# Approximate values from a learned model for possibly hypothetical materials (not first-principles results)

Ag$_{2}$Ga$_{4}$O$_{7}$ (Fdd2, #43) by ML-HSE06 hybrid DFT -> estimated bandgap 2.2 eV
Nb$_{0.7}$Ti$_{0.3}$O$_{2.35}$/1L WS$_{2}$ interface by ML-r²SCAN with hybrid band edges (remark: a learned potential made the glass; this method failed a lab check) -> conduction band offset (barrier for electrons) 0.0 eV